Properties predicted by machine learning for known or invented materials (not calculations).

We ran ML-r²SCAN on GeRuRh (R3̄m) and found that its B0 is 222 GPa.

When the (20-25) surface of SiB6 (R-3m) is calculated with ML-r²SCAN, the work function Φ is 4.81 eV.

We ran ML-r²SCAN on Fe₅VGe₆ (P2/m) and found that its plasma energy ħω_p is 2.17 eV.

When a GaN/InGaN (In content 31.25%) heterostructure grown on In₀.₁₂₅Ga₀.₈₇₅N(0001) is calculated with ML-HSE06 + spin-orbit coupling (remark: this method failed a lab check), the conduction band discontinuity ΔEc (positive if higher in In₀.₃₁₂₅Ga₀.₆₈₇₅N) is -0.75 eV.

When Y₄GaSi₃ (Pmm2) is calculated with ML-r²SCAN (remark: without LO-TO splitting), the ω_max(Γ) is 331 cm-1.

When a trigonal CaCd₂As₂ (0001)/cubic CsBr (100) junction is calculated with ML-r²SCAN+rVV10 with HSE06 band edges, the valence band discontinuity ΔEv (positive if higher in CaCd₂As₂) is 3.16 eV.

We ran ML-r²SCAN on the CoZn₁₃/Si (111) contact, with S segregated at the interface and found that its interfacial energy is 0.46 J/m2.

We ran ML-r²SCAN+rVV10 on GeBi₂S₄ (R3m) and found that its G is 20.8 GPa.

We ran ML-r²SCAN on a-Al₂O₃ with a crystalline AgIr overlayer, with 2 O/nm² at the interface (remark: a learned potential made the glass; this method failed a lab check) and found that its WF_eff is 5.34 eV.

When Y₃MgAlS₇ (P6₃) is calculated with ML-r²SCAN and PBEsol+U, the ion-clamped dielectric constant is 6.42.

We ran ML-HSE on Ca₁₆NiS₁₅ (Im3̄m) and found that its predicted electronic band gap is 2.49 eV.

We ran ML-r²SCAN+U on a neutral Gd vacancy in orthorhombic gadolinium nickelate (Gd-rich) and found that its defect formation energy is 12.73 eV.

When the (112) surface of PaCu2Sc2 (P4/nmm) is calculated with ML-r²SCAN, the E_ads of CO (r2SCAN) is -3.11 eV.

When SrMg7ZrAl7P7Se10 (Cm) (temperature: 300) is calculated with ML-r²SCAN, the κL (avg., isotopically pure, 300 K, r2SCAN-BTE) is 4.1 W m⁻¹ K⁻¹.

We ran ML-r²SCAN on C₁₆H₁₄N₂OS₂ (C2) and found that its r2SCAN electronic dielectric constant is 3.14.

When ordered BaAg₂Sn₁.₅Ge₀.₅ (P4̄m2) is calculated with ML-r²SCAN, the G is 19.2 GPa.

When Ce incorporated on the Zn sublattice in ordered ZnSnAs₀.₅P₁.₅ (C2) is calculated with ML-r²SCAN with HSE06 band edges (remark: further charges may be stable), the transition level ε(+/0) measured from the VBM is 1.35 eV.

We ran ML-r²SCAN+rVV10 with HSE06 band edges on a monoclinic Zn₃Mo₂O₉ (001)/trigonal MgO₂H₂ (0001) junction and found that its valence band discontinuity ΔEv (positive if higher in Zn₃Mo₂O₉) is 0.22 eV.

We ran ML-r²SCAN on ZrSn₄O₁₀ (112) (P1̄) and found that its VBM depth below vacuum is 7.58 eV.

We ran ML-r²SCAN+rVV10 on Ba4MgP2Se2S (C2/m) (remark: without LO-TO splitting) and found that its ω_max(Γ) is 442 cm-1.

When Os (0001)/Ti-terminated Ti₂SnC (0001) is calculated with ML-r²SCAN+rVV10 (remark: this method failed a lab check), the work of separation is 5.93 J/m2.

When a Zn vacancy in CdZn₂₆S₂₇ (F4̄3m) is calculated with ML-DD-RSH-CAM (remark: further charges may be stable), the transition level ε(0/-) measured from the VBM is 1.25 eV.

We ran ML-r²SCAN+rVV10 on amorphous Ge26Si53S21 (remark: a learned potential made the glass) and found that its ΔEf is -0.03 eV atom⁻¹.

We ran ML-r²SCAN+rVV10 on AlB2-type YSi₂ (101̄0) on a rhombohedral CrCl₃ (0001) substrate (remark: this method failed a lab check) and found that its work of separation is 0.29 J/m2.

When Be2MnO4 (R-3) is calculated with ML-r²SCAN, the κL (avg., isotopically pure, 300 K, r2SCAN-BTE) is 52 W m⁻¹ K⁻¹.

We ran ML-r²SCAN+rVV10 on Al₃Sc (111)/V₂C (110) (remark: this method failed a lab check) and found that its work of separation is 3.50 J/m2.

We ran ML-r²SCAN on Er₂Re₃Si₅ (P4/mnc) and found that its ΔEf is -0.65 eV atom⁻¹.

When a-(In₂O₃)₀.₄₁₁(ZnO)₀.₃₈₇(Al₂O₃)₀.₁₂₁(Ga₂O₃)₀.₀₈₁ is calculated with ML-r²SCAN+rVV10 (remark: a learned potential made the glass), the Young's modulus (Y) is 108 GPa.

We ran ML-r²SCAN on BaLaCrHfO₆ (C222₁) and found that its static k value is 26.6.

We ran ML-r²SCAN on Co₃SiTcMo₉ (P4mm) and found that its orientation-averaged linear expansion coefficient α(300 K) is 6.7 ppm/K.

When BaRa₃Al₆Ga₂Se₁₆ (I422) is calculated with ML-r²SCAN+rVV10, the electron effective mass is 0.42 m₀.

When Ba5ZrAl2Ge3O16 (R3m) is calculated with ML-r²SCAN, the ion-clamped dielectric constant is 3.74.